Formula & Space group & Case & Theory & Remark & Result \\
\hline
Sr3Fe2Rh18 & I4/mmm & - & ML-r²SCAN & - & modulus of rigidity (G) 69 GPa \\
Ba$_{2}$Pd$_{6}$SnSb & C2/m, no. 12 & (001) surface & ML-r²SCAN & - & work function Φ 3.04 eV \\
MgSe$_{2}$O$_{5}$ (magnesium diselenite) & Pbcn, no. 60 & B on the O site (BO) & ML-DD-RSH-CAM & further charges may be stable & charge-state transition level (+/0) referenced to the VBM 3.13 eV \\
ScInGa$_{2}$O$_{6}$ & P3$_{1}$, no. 144 & - & ML-r²SCAN, quasi-harmonic to first order & - & mean linear thermal expansion coefficient at room temperature from r2SCAN 6.0 10⁻⁶/K \\
BaH$_{2}$ (barium dihydride) & Fd$\bar{3}$m, no. 227 & - & ML-HSE & - & high-frequency dielectric constant ε$_{∞}$ 3.70 \\
GeNi3B2 & P6/mmm & (10-10) surface & ML-r²SCAN & - & work function Φ 4.92 eV \\
PtSn$_{4}$/H-terminated diamond(111) & - & - & ML-r²SCAN & - & specific interfacial energy -0.42 J/m2 \\
I-42m Cu2ZnSiTe4(001) on P42/mnm TiO2(100) & - & - & ML-r²SCAN+rVV10 & this method failed a lab check & interfacial work of separation 0.40 J/m2 \\